Approximate values from a learned model for possibly hypothetical materials:

crystal, symmetry, functional, enthalpy of formation [eV atom⁻¹]
Y4FeAu, "C2/c, monoclinic", ML-r²SCAN, -0.24